Neural-network predictions for known or invented materials (not first-principles results)

formula & method & remark & result \\
\hline
amorphous ZrO$_{2}$/Ag$_{3}$Zr interface, with 7 O/nm² at the interface & ML-r2SCAN & a learned potential made the glass & unrelaxed interfacial separation energy per unit area 4.01 J/m^2 \\
Rh$_{2}$P(110) [Fm$\bar{3}$m] on top of CaI$_{2}$(0001) [P$\bar{3}$m1] & ML-r2SCAN+rVV10 & this method failed a lab check & interface separation energy 0.41 J/m^2 \\